Estimated by a model fitted to DFT

Compound	Functional	Remark	Ideal work of separation (W_sep) [J/m²]
cubic ScPt(110)/tetragonal AlGaAs2(100) [zincblende (110)]	ML-r2SCAN+rVV10	this method failed a lab check: work of separation	1.95
cubic MgPd(100)/cubic MgS(100)	ML-r2SCAN+rVV10	this method failed a lab check: work of separation	1.28
P4/mmm K2PdCl4(100) on F-43m ZnSe(111)A	ML-r2SCAN+rVV10	-	0.26
tetragonal Ta2B(001)/orthorhombic CaNb2O4(100)	ML-r2SCAN+rVV10	this method failed a lab check: work of separation	1.94
cubic LaCd(100)/perovskite KMgH3(100)	ML-r2SCAN+rVV10	this method failed a lab check: work of separation	0.58
cubic RbBr(100)/orthorhombic SrH2(100)	ML-r2SCAN+rVV10	-	0.24
Fd-3m LaRu2(110) on R3m MoS2(0001)	ML-r2SCAN+rVV10	this method failed a lab check: work of separation	1.64
cubic Ta3Al2C(110)/Heusler Co2MnGe(110)	ML-r2SCAN+rVV10	-	4.06
monoclinic Ta6S(001)/orthorhombic Si2N2O(100)	ML-r2SCAN+rVV10	this method failed a lab check: work of separation	3.6
rhombohedral Bi4Se3(0001)/trigonal Ag2F(10-10)	ML-r2SCAN+rVV10	-	0.73
cubic CoSi2(111)/hexagonal NbB2(0001)	ML-r2SCAN+rVV10	-	4.76
rutile RuO2(100)/tetragonal Ca4As2O(001)	ML-r2SCAN+rVV10	this method failed a lab check: work of separation	1.7